Surrogate-model predictions (not simulated directly).

| Formula | Space group | Case | Theory | Remark | Transition level ε(0/−) measured down from the CBM [eV] |
|---|---|---|---|---|---|
| ZrSiO4 | I41/a | B on Si's site | ML-r2SCAN with HSE06 band edges | further charges may be stable | 4.83 |